Calculated results with some random noise added

Task: estimate the approximate HSE06 result for H<sub>i</sub> diffusion in HfO<sub>2</sub> [P2<sub>1</sub>/c] (monoclinic, singly negative) (remark: The r2SCAN search in the smaller supercell gave a path whose top lies 0.5 eV above this path's highest saddle in that same cell).
Answer: 2D migration barrier in the (1 0 0) plane 1.51 eV

Q: What does approximate r2SCAN give for Al-vacancy-assisted migration of Al-site Sn in AlN (doubly negative)?
A: The 2D migration barrier in the (0 0 1) plane is 2.79 eV.